Estimates for ideal, clean interfaces

Ti(101̄1)/Ir₃Si₄(100) interface by ML-estimated r²SCAN+rVV10 -> work of separation W_sep 4.53 J m⁻²
NiAl(110) on Li2CO3(001) (zabuyelite structure) by ML-estimated r²SCAN+rVV10 (remark: this method failed a lab check: a work of adhesion's change between two substrates) -> work of separation W_sep 0.39 J m⁻²
ScRh₃(110)/RuGe(110) interface by ML-estimated r²SCAN+rVV10 (remark: this method failed a lab check: work of separation) -> work of separation W_sep 4.05 J m⁻²
SrHg(100)/Ir₂Si(010) interface by ML-estimated r²SCAN+rVV10 -> work of separation W_sep 2.64 J m⁻²
CoAl₂O₄(100)/CuCrO₂(11̄02) interface by ML-estimated r²SCAN+rVV10 -> work of separation W_sep 1.97 J m⁻²
InTe(111)/Ag₂F(011̄1) interface by ML-estimated r²SCAN+rVV10 -> work of separation W_sep 1.25 J m⁻²
I-42d AgInTe2(110) on F-43m DyNiSb(110) by ML-estimated r²SCAN+rVV10 -> work of separation W_sep 1.35 J m⁻²
Im-3m Ta(110) on R-3m RbHoSe2(0001) by ML-estimated r²SCAN+rVV10 (remark: this method failed a lab check: work of separation) -> work of separation W_sep 0.28 J m⁻²
P63/mmc Ru(0001) on Fm-3m NdS(100) by ML-estimated r²SCAN+rVV10 -> work of separation W_sep 2.46 J m⁻²
SrSn(001)/YPt₃(111) interface by ML-estimated r²SCAN+rVV10 -> work of separation W_sep 2 J m⁻²
hexagonal NbN(101̄0)/BaCu₂O₂(101) interface by ML-estimated r²SCAN+rVV10 (remark: this method failed a lab check: work of separation) -> work of separation W_sep 0.87 J m⁻²
NaMgAs(101)/Zn₂SnO₄(001) [spinel (100)] interface by ML-estimated r²SCAN+rVV10 -> work of separation W_sep 1.74 J m⁻²
Mo(100)/NbAu₂(112̄0) interface by ML-estimated r²SCAN+rVV10 -> work of separation W_sep 4.19 J m⁻²
Pm-3n Nb3Sn(110) on Pnma TiSi(001) by ML-estimated r²SCAN+rVV10 -> work of separation W_sep 4.14 J m⁻²
Pt(111)/Ca₄P₂O(001) interface by ML-estimated r²SCAN+rVV10 (remark: this method failed a lab check: work of separation) -> work of separation W_sep 2.15 J m⁻²
K(110) on SiO2(101) (α-cristobalite structure) by ML-estimated r²SCAN+rVV10 (remark: this method failed a lab check: a work of adhesion's change between two substrates) -> work of separation W_sep 0.37 J m⁻²
Cu₆Sn₅(001)/Au(110) interface by ML-estimated r²SCAN+rVV10 -> work of separation W_sep 2.32 J m⁻²
Pm-3m HoTl(110) on Fm-3m Mg2Sn(111) by ML-estimated r²SCAN+rVV10 (remark: this method failed a lab check: work of separation) -> work of separation W_sep 1.21 J m⁻²
Mo(110)/NaF(001) interface by ML-estimated r²SCAN+rVV10 (remark: this method failed a lab check: a work of adhesion's change between two substrates) -> work of separation W_sep 0.36 J m⁻²
P63/mmc MnTe(10-12) on R-3m NaYS2(10-14) by ML-estimated r²SCAN+rVV10 -> work of separation W_sep 0.53 J m⁻²
BiI₃(0001)/CaI₂(0001) interface by ML-estimated r²SCAN+rVV10 -> work of separation W_sep 0.18 J m⁻²
Pt₂Ge₃(100)/SnO₂(110) interface by ML-estimated r²SCAN+rVV10 (remark: this method failed a lab check: work of separation) -> work of separation W_sep 1.83 J m⁻²
LaRh(010)/TaO₂(100) interface by ML-estimated r²SCAN+rVV10 -> work of separation W_sep 1.37 J m⁻²
TiGe₂(010)/KCl(100) interface by ML-estimated r²SCAN+rVV10 (remark: this method failed a lab check: work of separation) -> work of separation W_sep 0.31 J m⁻²
NiSi(001)/TaAs(001) interface by ML-estimated r²SCAN+rVV10 -> work of separation W_sep 3.95 J m⁻²
R-3m NaTmS2(0001) on I4/mmm Sr2TiO4(001) by ML-estimated r²SCAN+rVV10 -> work of separation W_sep 0.65 J m⁻²
Bi₄Se₃(0001)/Ag₂BaSnSe₄(010) interface by ML-estimated r²SCAN+rVV10 (remark: this method failed a lab check: work of separation) -> work of separation W_sep 0.32 J m⁻²
P63/mmc Zr2InN(10-10) on Im-3m Nb(110) by ML-estimated r²SCAN+rVV10 -> work of separation W_sep 2.04 J m⁻²
Al(111) on ZrSiO4(100) (zircon structure) by ML-estimated r²SCAN+rVV10 (remark: this method failed a lab check: a work of adhesion's change between two substrates) -> work of separation W_sep 0.88 J m⁻²
Ir₃Ge₇(100)/ErAs(100) interface by ML-estimated r²SCAN+rVV10 -> work of separation W_sep 1.47 J m⁻²
CrB₄(101)/NbP(001) interface by ML-estimated r²SCAN+rVV10 -> work of separation W_sep 4.56 J m⁻²
NdS₂(010)/YSF(101̄0) interface by ML-estimated r²SCAN+rVV10 -> work of separation W_sep 0.73 J m⁻²